Estimated by a model fitted to DFT

ML-estimated r²SCAN+rVV10 run on tetragonal RuO2(110)/tetragonal Ba2OTe(001) (remark: this method failed a lab check: work of separation) finished: ideal work of separation (W_sep) = 0.86 J m⁻²
ML-estimated r²SCAN+rVV10 run on Pm-3m ZrRh3(111) on P-3m1 MgO2H2(0001) (remark: this method failed a lab check: work of separation) finished: ideal work of separation (W_sep) = 0.95 J m⁻²